| compound | space group | case | method | remark | result |
|---|---|---|---|---|---|
| Al1 Ru2 Zn1 | P213 | (210) slab | ML-DFT (r2SCAN) | - | work function 4.53 eV |
| Cu1 Fe2 P2 Pd7 Sc1 | P3 | (02-21) slab | ML-DFT (r2SCAN) | - | surface energy 1.45 J/m² |
| C15 ZrW2(100)/cubic NaCl(100) stack | - | - | ML-r²SCAN+rVV10 with HSE06 band edges | this method failed a lab check | electron barrier 1.56 eV |
| cubic InAs(100)/cubic Si(100) heterostructure, lattice match 2 | - | - | ML-r²SCAN+rVV10 with HSE06 band edges | - | valence offset (film less substrate) 0.06 eV |